Compound & Space group & System & Theory & Result \\
\hline
triclinic Ti2MnFeF12 (titanium manganese iron fluoride) & P-1 & temp. 300 K & ML-r²SCAN+U+rVV10 & lattice thermal conductivity without isotope scattering 2.26 W/mK \\
cubic Y5Bi3O12 (yttrium bismuth oxide) & Im-3m & - & ML-r²SCAN+rVV10 & isotopically pure average lattice thermal conductivity at 300 K (r2SCAN, BTE) 2.19 W/mK \\
cubic Mg4As2Se & Fd-3m & temp. 300 K & ML-r²SCAN+rVV10 & lattice thermal conductivity without isotope scattering 5.5 W/mK \\
cubic MgNi3F8 (magnesium nickel fluoride) & Pm-3m & temp. 300 K & ML-r²SCAN & lattice thermal conductivity without isotope scattering 11.6 W/mK \\